Compound  Symmetry  Theory  Intrinsic resistivity at 300 K [μΩ-cm]
AlNi2  Immm  ML-DFT (r2SCAN)  7.5
hexagonal Y2CrIr3  P-6m2  ML-DFT (r2SCAN)  73
trigonal Ti14Ni6Mo8Pt7Rh  P3m1  ML-DFT (PBEsol)  86
trigonal LiPd6Hf  P321  ML-DFT (r2SCAN)  16.4